Surrogate-model predictions for possibly hypothetical materials (not first-principles results):

Calculations on tetragonal Sr2BC2 in No. 139 with ML-DFT-r2SCAN yield a ρλ along the most favorable axis of 17.0 ×10⁻¹⁶ Ω m².

Calculations on tetragonal Co3Ta2Ge5Au2 in No. 139 with ML-DFT-r2SCAN yield a ρλ along the most favorable axis of 14.0 ×10⁻¹⁶ Ω m².